Rough figures, taken from calculations and perturbed at random.

For Rb2S3(110) covered by TiB(101) (remark: this method failed a lab check: a barrier's change between two metals on one substrate), the electron injection barrier expected from approximate r²SCAN+rVV10 with HSE06 band edges is 1.9 eV.
For Bi2Se3(0001) covered by LiPd(0001) (remark: this method failed a lab check: a barrier's change between two metals on one substrate), approximate r²SCAN+rVV10 with HSE06 band edges gives the electron injection barrier as about -0.87 eV.
If you need the electron injection barrier for YSb on InGaAs2(110) (remark: this method failed a lab check: a barrier's change between two contacts on one III–V crystal; this method failed a lab check: a barrier's change between two nitrides or other such compounds on Si or Ge), approximate r²SCAN with HSE06 band edges gives about 0.07 eV.
In this work, the electron injection barrier for Im-3m Ta(110) on I41/amd LuVO4(110) (remark: this method failed a lab check: a barrier's change between two metals on one substrate) at the approximate r²SCAN+rVV10 with HSE06 band edges level is 0.45 eV.
Within approximate r²SCAN with HSE06 band edges, the electron injection barrier for a Zr5Si3/Si(001) Schottky junction (remark: this method failed its lab check) comes to about 0.2 eV.
Density functional theory with approximate r²SCAN with hybrid band edges puts the electron barrier from GaN into Al0.8Ge0.2O1.6 for amorphous Al0.8Ge0.2O1.6 on top of GaN (remark: a learned potential made the glass; this method failed a lab check: barrier for electrons) at about 2.11 eV.
In the case of Ag(001) in contact with ZnTiO3(10−14), the electron injection barrier from approximate r²SCAN+rVV10 with HSE06 band edges is about 1.71 eV.
When CaF2(111) covered by Ni2Si(100) (remark: this method failed a lab check: a barrier's change between two metals on one substrate) is treated with approximate r²SCAN+rVV10 with HSE06 band edges, the electron injection barrier is about 2.9 eV.
Density functional theory with approximate r²SCAN+rVV10 with HSE06 band edges puts the electron injection barrier for Fd-3m ScNi2(100) on P41212 TeO2(100) (remark: this method failed a lab check: a barrier's change between two metals on one substrate) at about 2.30 eV.
In the approximate r²SCAN+rVV10 with HSE06 band edges description of Au(001) in contact with LaScO3(001), the electron injection barrier is 3.0 eV.
In the case of CdCl2(0001) covered by AuSn4(001) (remark: this method failed a lab check: a barrier's change between two metals on one substrate), the electron injection barrier from approximate r²SCAN+rVV10 with HSE06 band edges is -0.08 eV.
In this work, the electron injection barrier for P4/nmm Ta2Se(001) on Fm-3m YN(100) (remark: this method failed a lab check: a barrier's change between two metals on one substrate) at the approximate r²SCAN+rVV10 with HSE06 band edges level is 0.61 eV.
In approximate r²SCAN+rVV10 with HSE06 band edges, the electron injection barrier associated with C2/m Ni3Sn4(001) on Fm-3m KH(100) (remark: this method failed a lab check: a barrier's change between two metals on one substrate) is about 2.10 eV.
In this work, the electron injection barrier for AuZn on 6H-SiC(0001) (remark: this method failed its lab check) at the approximate r²SCAN with HSE06 band edges level is about 1.1 eV.
For an YC2/SiGe(001) Schottky junction (remark: this method failed its lab check), the electron injection barrier at the approximate r²SCAN with HSE06 band edges level of theory is about 0.27 eV.
Property: electron injection barrier; system: a RhPb/GaN(000-1) Schottky junction (remark: this method failed its lab check); approximate r²SCAN with HSE06 band edges value: 2.25 eV.
Applied to Al(111) in contact with LaAlO3(10−14), approximate r²SCAN+rVV10 with HSE06 band edges gives the electron injection barrier as about 1.00 eV.
This section concerns CdCN2(01-12) covered by CrSb(0001) (remark: this method failed a lab check: a barrier's change between two metals on one substrate), whose electron injection barrier in approximate r²SCAN+rVV10 with HSE06 band edges is about 1.7 eV.
